Neural-network predictions for real and hypothetical materials (not calculations)

[ML-r2SCAN+U and HSE06] Sr13Mn9P4Rh2O41 [R3]: total (electronic + ionic) dielectric constant = 20.3
[ML-r2SCAN+rVV10] HfTe4OsCl24 [P-1]: total (electronic + ionic) dielectric constant = 8.4
[ML-r2SCAN+rVV10] CoAl2Se4 [R-3m], at 300 K: lattice thermal conductivity without isotope scattering = 10.0 W m-1 K-1
[ML-r2SCAN with HSE06 band edges] Ti3PdO8 [P-1], Y on O's site, in the growth that favours it most (remark: further charges may be stable): energy of defect formation with the Fermi level at the gap centre = 4.72 eV
[ML-r2SCAN+rVV10] Cu3ZnTe4 [P3m1], (11-20) surface: surface energy = 0.45 J m-2
[ML-DFT-r2SCAN] bismuth trioxide [P2/c], pair of Bi_O and O_Bi antisite defects, charge: 0: close anti-site pair energy = 4.93 eV
[ML-DFT-r2SCAN] KTlBa5Nb8O26 [C2/m]: heat of formation = -3.01 eV per atom
[ML-DFT-r2SCAN] ThSiS4 [I41/amd]: optical dielectric constant calculated with r2SCAN = 6.00
[ML-DFT-HSE06] YAlGeO5 [Pbam], (100) surface, from the bulk band edges: ionization energy = 7.53 eV
[ML-DFT-HSE06] Li2MoO4 [Pnma]: high-frequency dielectric constant ε∞ = 2.98
[ML-DFT-r2SCAN] Sr2Ta5NiAsN7 [I4mm]: modulus of elasticity in shear = 80 GPa
[an ML model of a learned potential] amorphous Ge67Y33 oxynitride with 29% N: specific mass = 4.48 g/cc
[ML-DFT-r2SCAN] Ba4IBr3F4 [C2], at 300 K: lattice thermal conductivity without isotope scattering = 1.26 W m-1 K-1
[ML-DFT-r2SCAN] TbSi4Ir2Rh4 [I4/mmm], Rh and Si on each other's sites, charge: 0: close anti-site pair energy = 3.00 eV
[ML-DFT-r2SCAN] Ca-Y-Sc compound CaYSc4 [P21/c]: modulus of elasticity in shear = 24.5 GPa
[ML-HSE06 + spin-orbit coupling] junction between Al0.375Ga0.625As0.5625Sb0.4375 and InP0.375As0.625 grown on In0.625Al0.375As(001) (remark: this method failed a lab check): hole barrier from Al0.375Ga0.625As0.5625Sb0.4375 into InAs0.625P0.375 = 0.29 eV